crystal	space group	functional	effective mass of electrons [m₀]
Sr5Al3F19	I4/m, no. 87	ML-DFT-r2SCAN	0.56
Mn3Mo2IrO14	P63mc	ML-r2SCAN+U	11.1
HfCeO4	I4_1/a, no. 88	ML-r2SCAN+rVV10	22.1
Ba3P2	P-3m1, no. 164	ML-r2SCAN+rVV10	0.46